Neural-network predictions for possibly hypothetical materials (not calculations):

We ran ML-r2SCAN on Ba6LaAlGa10Rh3 (Pmmm, No. 47) and found that its plasma frequency is 2.47 eV.
When PdPt2Au (C2/m, No. 12) is calculated with ML-r2SCAN, from the Fermi surface, the mean plasma frequency is 6.14 eV.